Estimated by a model fitted to DFT

When K at an interstitial site and a single N interstitial side by side in HfSiO4 [I41/amd] is calculated with surrogate HSE06, the binding energy for K_i(+1) + N_i(+3) → K_i–N_i(+4) is -0.87 eV.
When one Sc atom in place of a host Hf atom with substitutional N on the O site as its nearest neighbour in polar orthorhombic HfO2 is calculated with ML-HSE06, the binding energy associated with N_O(+1) + Sc_Hf(-1) → N_O–Sc_Hf(0) is 0.36 eV.
We ran estimated HSE06 on F on C's site next to N on Si's site in 4H-SiC and found that its binding energy when E_F lies at the valence band's top is 0.24 eV.
When Si occupying one O site adjacent to a single Cl interstitial in baddeleyite (ZrO2) is calculated with ML-predicted HSE06, the binding energy (Fermi level at mid-gap) is 1.28 eV.
We ran ML-estimated HSE06 on Na substituting for Si beside B at a Si site in diamond cubic Si and found that its complex binding energy for total charge +1 is 1.11 eV.
We ran ML-HSE06 on a complex of a V_O vacancy and an extra, interstitial nickel atom in wurtzite ZnO and found that its energy released by the reaction v_O(+1) + Ni_i(+1) → v_O–Ni_i(+2) is 0.45 eV.
When a complex of the Cl-on-O substitution and Li substituting for Ga at nearest-neighbour separation in monoclinic Ga2O3 is calculated with ML-predicted HSE06, the binding energy of the complex formed via Cl_O(+1) + Li_Ga(+1) → Cl_O–Li_Ga(+2) is 0.79 eV.
We ran estimated HSE06 on interstitial H next to interstitial Li in orthorhombic Si2N2O and found that its binding energy at E_F = the conduction band's bottom is -0.21 eV.
We ran surrogate HSE06 on interstitial nitrogen next to interstitial vanadium in quartz (O2Si) [P3221, No. 154] and found that its binding energy (positive if they attract) (N_i(-1) + vanadium_i(0) → N_i–vanadium_i(-1)) is 1.03 eV.
We ran ML-estimated HSE06 hybrid DFT on a complex of vanadium at an interstitial site and C at an interstitial site in zinc blende AlAs and found that its binding energy of the complex (> 0 is attractive) for neutral defects is 2.3 eV.
We ran ML-estimated HSE06 on the Si_Al-Y_Al complex in theta-Al2O3 and found that its defect-pair binding energy for Si_Al(+1) + Y_Al(0) → Si_Al–Y_Al(+1) is 0.14 eV.
We ran estimated HSE06 on a vacancy of O next to interstitial Na in bixbyite In2O3 and found that its binding energy for v_O(+1) + Na_i(+1) + e⁻ → v_O–Na_i(+1) is -0.03 eV.
When Lu substituting for Y paired with an O interstitial in cubic Y2O3 [Ia-3] is calculated with ML-estimated HSE06, the binding energy (positive if they attract) (Lu_Y(0) + O_i(+1) → Lu_Y–O_i(+1)) is 0.09 eV.
We ran surrogate HSE06 on a V_Ga vacancy beside In at a Ga site in wurtzite GaN [P63mc] and found that its binding energy for In_Ga(0) + v_Ga(+1) → In_Ga–v_Ga(+1) is 0.08 eV.
We ran estimated HSE06 on the P_B-H_i complex in c-BN and found that its binding energy (attraction positive) for P_B(+2) + H_i(-1) → P_B–H_i(+1) is 3.36 eV.
When the Al_Zn-Sn_Zn complex in InGaZnO4 [P2/m] (an ordered alloy) is calculated with ML-predicted HSE06, the pair binding energy for a Fermi level at mid-gap is -0.61 eV.
We ran ML-HSE06 on the Ba_Mo-Na_Mo complex in molybdenite (MoS2) [P63/mmc] and found that its binding energy of the pair in charge state 0 is 2.38 eV.
We ran estimated HSE06 on a single N interstitial as a nearest neighbour of P occupying one Ce site in fluorite CeO2 and found that its binding energy (positive if they attract) (between neutral defects) is 2.4 eV.
We ran ML-predicted HSE06 on Ge on C's site next to interstitial N in diamond (C) and found that its binding energy with the Fermi level at the valence band's top is 0.53 eV.
We ran ML-HSE06 on Sn at a site normally held by Ge paired with the Ge vacancy at nearest-neighbour distance in zinc-blende SiGe [F-43m] (an ordered alloy) and found that its pair binding energy for a Fermi level at mid-gap is 0.44 eV.
We ran ML-predicted HSE06 on the Br_O-N_O pair in litharge-type SnO and found that its complex binding energy with E_F at the conduction band's bottom is 0.36 eV.
When copper substituting for aluminum paired with a Mo_Al substitution in rhombohedral LaAlO3 is calculated with ML-estimated HSE06, the binding energy (positive if they attract) (Cu_Al(-2) + Mo_Al(0) → Cu_Al–Mo_Al(-2)) is 0.2 eV.
We ran ML-predicted HSE06 on an empty N lattice site paired with a single Re atom replacing Al at nearest-neighbour distance in wurtzite AlN and found that its association energy for Re_Al(+2) + v_N(+2) → Re_Al–v_N(+4) is -1.49 eV.
We ran surrogate HSE06 on Al on Hf's site next to interstitial Na in Hf0.5Zr0.5O2 in hafnia's polar orthorhombic form, with Hf and Zr in alternate (001) planes and found that its binding energy (positive if they attract) (Al_Hf(-1) + Na_i(+1) → Al_Hf–Na_i(0)) is 0.89 eV.
We ran surrogate HSE06 on Re on Ti's site next to interstitial Fe in rutile TiO2 and found that its reaction energy gain for Re_Ti(0) + Fe_i(+1) → Re_Ti–Fe_i(+1) is 0.35 eV.
When the first-neighbour pair formed by F at an interstitial site and the N-on-As substitution in zinc-blende GaAs is calculated with surrogate HSE06, the pair binding energy (N_As(0) + F_i(+1) → N_As–F_i(+1)) is 0.53 eV.
When As on B's site next to interstitial Cl in cubic BAs is calculated with estimated HSE06, the complex binding energy, As_B(0) + Cl_i(-1) → As_B–Cl_i(-1) is 0.68 eV.
We ran surrogate HSE06 on the B_Sr-H_i pair in tetragonal SrTiO3 [I4/mcm] and found that its fixed-charge binding energy for B_Sr(+1) + H_i(+1) → B_Sr–H_i(+2) is 0.79 eV.
When a vanadium interstitial paired with a boron-on-lanthanum substitution in hexagonal La₂O₃ is calculated with surrogate DFT-HSE06, the complex binding energy (Fermi level at the conduction band minimum, positive means attraction) is 1.73 eV.
When the Bi-on-Ge substitution next to a single Mn interstitial in germanium is calculated with ML-estimated HSE06, the association energy for Bi_Ge(+1) + Mn_i(+1) → Bi_Ge–Mn_i(+2) is -0.09 eV.